Learned estimates of DFT results for real and hypothetical materials

Calculations on Si0.03125Ge0.96875/In0.375Al0.625P on Si(001) with ML-HSE06 with spin–orbit coupling (remark: this method failed a lab check) yield an electron barrier from the first layer into the second of -0.18 eV.
Calculations on P63/mmc TiSe(10-10) on I41/a SrWO4(112) with ML-r²SCAN+rVV10 with HSE06 band edges (remark: this method failed a lab check) yield an electron barrier of 1.02 eV.
With ML-DD-RSH-CAM, we obtain for a Ga antisite on the Ca site (GaCa) in Ca₃Ga₂Ge₃As₇ (C2/c) (remark: further charges may be stable) a transition level above valence band (0/-1) of 0.50 eV.
With ML-r²SCAN+rVV10, we obtain for amorphous In46Ag6Si48 (remark: a learned potential made the glass) a formation energy of 0.12 eV/atom.
Calculations on KIn₅S₈ (C2/m) with ML-r²SCAN+rVV10 yield an energy of formation of -0.88 eV per atom.
Calculations on a tin(100)/rock salt-structured scandium nitride (001) stack with ML-r²SCAN+rVV10 (remark: this method failed a lab check) yield a work of separation of 0.85 J/m².
Calculations on amorphous Si16In8As4S72 with ML-r²SCAN with HSE06's shift (remark: a learned potential made the glass; this method failed a lab check) yield a predicted Tauc gap of 2.42 eV.
With ML-r²SCAN+D4, we obtain for the (101̄1) surface plane of IrNb₃S₆ (P6₃22) a work function of 4.63 eV.
With ML-r²SCAN+rVV10 with HSE06 band edges, we obtain for P4/nmm LaOF(100) on Imma Zn2SnO4(010) [spinel (110)] a valence offset (film less substrate) of -0.64 eV.
With ML-r²SCAN+rVV10, we obtain for CsK2AcBr6 (R3) a predicted band gap of 5.08 eV.
Calculations on Im-3m Ta(110) on P63/m Si3N4(10-10) with ML-r²SCAN+rVV10 with HSE06 band edges (remark: this method failed a lab check) yield an electron barrier of 3.16 eV.
Calculations on the (100) surface plane of AlO(NO₃) (F4̄3m) with ML-DFT-r2SCAN yield a surface energy of 0.37 J/m².
Calculations on the (100) surface plane of Ti₃HfO₈ (Cmmm) with ML-DFT-r2SCAN yield an ionization potential of 7.59 eV.
With ML-DFT-r2SCAN, we obtain for the (010) surface plane of TiZnAl (Cc) a surface energy of 1.79 J/m².
Calculations on Hf₄UGe₂C₇ (Ima2) with ML-r²SCAN+rVV10 yield an energy of formation of -0.58 eV per atom.
Calculations on B₀.₄₆P₀.₃₇Mg₀.₁₃Ti₀.₀₄O₁.₈₂₅ glass with ML-r²SCAN+rVV10 (remark: a learned potential made the glass) yield a density of 2.39 g/cm³.